Properties predicted by machine learning for possibly hypothetical materials.

[ML-DFT (r2SCAN)] VInAs in P2₁, No. 4: average linear thermal expansion coefficient at 300 K = 14.3 ppm/°C
[ML-DFT (r2SCAN)] Ti₆Nb₇Ag₃Ge₄ in I4/mcm, No. 140: average linear thermal expansion coefficient at 300 K = 8.8 ppm/°C
[ML-r²SCAN, quasi-harmonic to first order] ZnTi4N3 in P63/mmc: average linear CTE at 300 K (r2SCAN) = 7.9 ppm/°C
[ML-r²SCAN, quasi-harmonic to first order] La2Mg5Te7S in Fd-3m: average linear CTE at 300 K (r2SCAN) = 15.8 ppm/°C
[ML-DFT (r2SCAN)] NaRbS2 in P-4m2: average linear thermal expansion coefficient at 300 K = 31.1 ppm/°C
[ML-r²SCAN, quasi-harmonic to first order] TiGaFe₂B in I4/mcm, No. 140: average linear CTE at 300 K (r2SCAN) = 9.1 ppm/°C
[ML-DFT (r2SCAN)] NbFeAl in Pnma, No. 62: average linear thermal expansion coefficient at 300 K = 7.8 ppm/°C
[ML-DFT (r2SCAN)] Sr₃Mg₂RuO₃ in P4/nmm, No. 129: average linear thermal expansion coefficient at 300 K = 12.6 ppm/°C
[ML-r²SCAN, quasi-harmonic to first order] TiB2 in P6/mmm: average linear CTE at 300 K (r2SCAN) = 5.1 ppm/°C
[ML-DFT (r2SCAN)] InAl₃(BO₃)₄ in R32, No. 155: average linear thermal expansion coefficient at 300 K = 4.9 ppm/°C
[ML-r²SCAN, quasi-harmonic to first order] Ti₂Cr₃C₄ in C2/m, No. 12: average linear CTE at 300 K (r2SCAN) = 6.0 ppm/°C
[ML-DFT (r2SCAN)] Mg₂HfTa₃N₆ in C2/m, No. 12: average linear thermal expansion coefficient at 300 K = 7.0 ppm/°C
[ML-r²SCAN+rVV10] PbSnSe₂ in R3m, No. 160: average linear thermal expansion coefficient at 300 K = 13.2 ppm/°C
[ML-r²SCAN, quasi-harmonic to first order] Sr₃Mg₂Zn₂Bi₃Pb₁₀ in P4/mmm, No. 123: average linear CTE at 300 K (r2SCAN) = 22.6 ppm/°C
[ML-DFT (r2SCAN)] VZnC in P4/mmm: average linear thermal expansion coefficient at 300 K = 9.7 ppm/°C
[ML-r²SCAN+U] Zn₇CuP₁₆N₃₂ in Pbam, No. 55: average linear thermal expansion coefficient at 300 K = 3.2 ppm/°C